Estimates for ideal, clean interfaces

| Crystal | Method | Remark | Ideal work of separation [J/m^2] |
|---|---|---|---|
| film of hexagonal La(0001) on rhombohedral NaScO2(0001) | ML-r2SCAN+rVV10 | this method failed a lab check: work of separation | 1 |
| film of orthorhombic CoGe2(110) on cubic SiGe(110) | ML-r2SCAN+rVV10 | this method failed a lab check: work of separation | 2.3 |
| film of cubic Mo(111) on cubic LaPb3(111) | ML-r2SCAN+rVV10 | - | 2.4 |
| film of cubic CoAl(100) on tetragonal ThCl4(101) | ML-r2SCAN+rVV10 | this method failed a lab check: work of separation | 1.6 |
| film of cubic Al(100) on cubic TiRe(100) | ML-r2SCAN+rVV10 | - | 5.1 |
| film of cubic Ar(111) on orthorhombic SrCaSi(001) | ML-r2SCAN+rVV10 | - | 0.1 |
| Al3Sc(111) on Ru-ended RuSi(111) (caesium chloride structure) | ML-r2SCAN+rVV10 | this method has passed no lab check, and failed one on pairs that react | 3.7 |
| film of cubic PdCu3(110) on cubic Nb3Sn(110) | ML-r2SCAN+rVV10 | - | 4.4 |